Estimated by a model fitted to DFT

Formula, System, Method, Migration barrier [eV]
tetragonal tin monoxide, "diffusion of interstitial Pt, q = +2", estimated DFT-r2SCAN, 1.11
fluorite-type calcium fluoride, "diffusion of interstitial Br, q = +3", ML-DFT-HSE06, 2.01